# A fitted model's guesses (not calculations)

crystal & space group & system & theory & workfunction [eV] \\
\hline
LaCu3Si & Cmcm & (010) surface & ML-r²SCAN & 3.5 \\
AgBiSe & No. 62 & (011) surface plane & ML-r2SCAN+rVV10 & 4.6 \\